Estimates for ideal, clean interfaces

surrogate r²SCAN+rVV10 gives tetragonal Nb₅Ge₃(101) covered by TaN(101̄0) [P6̄2m] a work of separation of 4.6 J/m². surrogate r²SCAN+rVV10 gives hexagonal YB₂(101̄1) covered by bcc W(110) a work of separation of 3.6 J/m². surrogate r²SCAN+rVV10 gives orthorhombic BeSiN₂(010) covered by rock-salt InTe(100) (remark: this method failed a lab check: work of separation) a work of separation of 0.7 J/m². surrogate r²SCAN+rVV10 predicts that cubic CoSi(111) covered by fcc Pd(111) has a work of separation of 4 J/m². surrogate r²SCAN+rVV10 gives rhombohedral KLaTe₂(0001) covered by rhombohedral SrSn₂As₂(0001) (remark: this method failed a lab check: work of separation) a work of separation of 0.2 J/m². surrogate r²SCAN+rVV10 predicts that CsCl-type PrHg(100) covered by tetragonal Pt₃Ge(112) has a work of separation of 4 J/m². surrogate r²SCAN+rVV10 predicts that a film of RuAl(110) on CrB-type YSi(010) (remark: this method has passed no lab check, and failed one on pairs that react) has a work of separation of 2.8 J/m². surrogate r²SCAN+rVV10 gives cubic Co₂MnGa(110) covered by fcc Co(110) a work of separation of 4.6 J/m².